# Predictions of a model fitted to DFT for possibly hypothetical materials (not first-principles results)

Task: estimate the ML-r2SCAN+rVV10 result for Bi₄GaAlEuNd [#140].
Answer: shear modulus 27 GPa

Task: estimate the ML-r2SCAN result for ZrHf₃C₂B₂ [#156].
Answer: shear modulus 150 GPa